BaMg3SiN4 in I4_1/a, tetragonal, Al dopant on a Si site / ML-r2SCAN with HSE06 band edges (remark: further charges may be stable) / trap level Et − Ev (0/-) 0.61 eV
Cu3VSe4 in P-43m, Cu on V's site / ML-HSE06 (remark: further charges may be stable) / trap level Et − Ev (0/-) 0.45 eV